Learned estimates of DFT results for real and hypothetical materials (not simulated directly)

## Im-3 IrAs3(110) on Pnma LaYO3(100)
ML-r2SCAN+rVV10 with HSE06 band edges results
valence offset (film less substrate): 3.5 eV

## orthorhombic GeS (100)/zircon-type CaCrO₄ (101) interface
ML-r2SCAN+rVV10 with HSE06 band edges results
valence offset (film less substrate): 2.4 eV

## orthorhombic SrGd₂O₄ (001)/tetragonal CuGaS₂ (103) interface, lattice match 2
ML-r2SCAN+rVV10 with HSE06 band edges results
remark: 4f levels left out
valence offset (film less substrate): -1.8 eV

## stannite Cu₂CdGeTe₄ (001)/antifluorite K₂S (110) interface
ML-r2SCAN+rVV10 with HSE06 band edges results
valence offset (film less substrate): 1.3 eV